Machine-learning estimates, not calculations

## Ge-I, N_Ge-Mn_i complex
ML-estimated HSE06 results
remark: shallow levels aren't counted
+1/0 level, VBM-referenced: 0.27 eV

## α-quartz SiO2, single Ga atom replacing Si and the H_i defect side by side
surrogate HSE06 results
remark: shallow levels aren't counted
position of the 0/-2 level above the VBM: 6.44 eV

## bixbyite In2O3, one F atom in place of a host O atom paired with a single Li interstitial at nearest-neighbour distance
ML-estimated HSE06 results
binding energy evaluated at mid-gap: -0.35 eV

## HfSiO4 (I41/amd), Na_Hf-F_i complex
surrogate HSE06 results
binding energy of the complex formed via Na_Hf(-3) + F_i(-1) → Na_Hf–F_i(-4): -0.78 eV